Learned estimates of DFT results for real and hypothetical materials (not simulated directly).

| compound | symmetry | case | theory | remark | result |
|---|---|---|---|---|---|
| NdGaO3 | R-3c | - | ML-DFT (r2SCAN) | - | clamped-ion permittivity ε∞ computed with the r2SCAN functional 4.48 |
| InGaAs (In fraction 0.9375)/InAlAs (In fraction 0.4375) interface, (110) orientation, at the in-plane lattice constant of InP | - | - | ML-HSE06 + SOC | this method failed a lab check | conduction band offset of the second layer with respect to the first layer 0.67 eV |
| Pnma YAlO3(001) on Pnma GdAlO3(001) | - | - | ML-r2SCAN+rVV10 with HSE06 band edges | 4f levels left out | valence band offset of the film with respect to the substrate -0.06 eV |
| InGaSb (In fraction 0.1875)/InGaSb (In fraction 0.25) interface, (001) orientation, at the in-plane lattice constant of Zn0.0625Cd0.5625Mg0.375Se | - | - | ML-HSE06 + SOC | this method failed a lab check | valence band offset of the first layer with respect to the second layer -0.02 eV |
| orthorhombic W2C (010)/tetragonal Rb2CaH4 (001) interface | - | - | ML-r2SCAN+rVV10 | this method failed a lab check | work of separation W_sep 1.37 J m⁻² |
| BaTa3O8 | Cmmm | - | ML-DFT (r2SCAN) | - | plasma frequency 2.66 eV |
| Sc12Tl2Ga2O3 | R-3m | - | ML-DFT (r2SCAN) | - | plasma frequency 1.70 eV |
| Cr3Pt on amorphous HfSiO4 | - | - | ML-DFT (r2SCAN) | a learned potential made the glass; this method failed a lab check | effective work function of the metal on the dielectric 4.46 eV |
| ZnTiO3 | I41/acd | - | ML-PBEsol+U | - | ε∞ 5.47 |
| C12H13BiO8 | P-1 | - | ML-r2SCAN+rVV10 | - | conduction-band effective mass 4.8 m₀ |
| MgBeS2 (010) surface | Pmc21 | from the bulk band edges | ML-hybrid DFT (HSE06) | - | E_vac − E_VBM 6.95 eV |
| Eu2IrPt3 | P63/mmc | - | ML-DFT (r2SCAN) | - | shear modulus G 61 GPa |
| Pt7GaAs2 | I4/mmm | - | ML-DFT (r2SCAN) | - | plasma frequency 3.99 eV |
| Mg2TiO4 (110) surface | Cmmm | from the bulk band edges | ML-DFT (r2SCAN) | - | E_vac − E_VBM 5.07 eV |
| CuAu (101) deposited on Nb-terminated Nb2AlC (0001) | - | - | ML-r2SCAN+rVV10 | this method failed a lab check | work of separation W_sep 4.12 J m⁻² |
| Rb2Gd2SeS3 | R3c | - | ML-hybrid DFT (HSE06) | - | predicted band-gap energy 2.93 eV |
| cubic Ag3PO4 (100) contacted by hcp Tl (10-10) | - | - | ML-r2SCAN+rVV10 with HSE06 band edges | this method failed a lab check | n-type Schottky barrier height 0.39 eV |
| AlGaAs (Al fraction 0.375)/AlAsSb (Sb fraction 0.25) interface, (110) orientation, at the in-plane lattice constant of GaAs | - | - | ML-HSE06 + SOC | this method failed a lab check | valence band offset of the first layer with respect to the second layer -0.16 eV |
| SbO2F | Cc | - | ML-DFT (r2SCAN) | - | isotopically pure average lattice thermal conductivity at 300 K (r2SCAN, BTE) 13.4 W/(m·K) |
| Ca2V2O7 | C2/m | Fe on V's site | ML-hybrid DFT (HSE06) | further charges may be stable | acceptor ionization energy (-/0) 2.22 eV |
| LaNiRu2Ga4 | I4mm | - | ML-DFT (r2SCAN) | - | shear modulus G 49.0 GPa |
| ZrRh3B (211) surface | Pm-3m | - | ML-r2SCAN+rVV10 | - | surface formation energy 2.70 J m⁻² |
| MgSe/In0.4375Al0.1875Ga0.375As interface, (001) orientation, at the in-plane lattice constant of AlP | - | - | ML-HSE06 + SOC | this method failed a lab check | valence band offset of the first layer with respect to the second layer -1.84 eV |
| crystalline Ti3FeC4/Al2O3 interface | - | - | ML-DFT (r2SCAN) | a learned potential made the glass | unrelaxed W_sep 1.21 J m⁻² |